These calculated values have been blurred a little, so none is exact

monoclinic hafnia (#14), O-site F paired with Hf-site Ca by approximate HSE06 hybrid DFT -> pairing energy ((Ca_Hf–F_O)[-] from Ca_Hf[2-] + F_O[+], > 0 is attractive) 1.05 eV
β-gallium(III) oxide (#12), native Ga interstitial paired with O-site C by approximate HSE06 hybrid DFT (remark: C_O–Ga_i(+6) may not be converged) -> pairing energy ((C_O–Ga_i)[6+] from C_O[3+] + Ga_i[3+], > 0 is attractive) -1.25 eV
zircon-type ZrSiO4, In_i migration, q=+3 by approximate r2SCAN meta-GGA -> barrier to migration in the [0 0 1] direction 0.3 eV
wurtzite AlN (P63mc), C on N's site next to Hf on Al's site by approximate HSE06 hybrid DFT -> pairing energy (neutral defects, > 0 is attractive) 3.83 eV